Rough figures, taken from calculations and perturbed at random

aluminium nitride (AlN), vacancy-assisted diffusion of substitutional S on N sites, 2+ charge state by approximate r2SCAN (remark: The guest and the vacancy have formal charges of one sign, so they may repel, and be kept together only by the definition) → migration barrier (within the (0 0 1) plane) 4.73 eV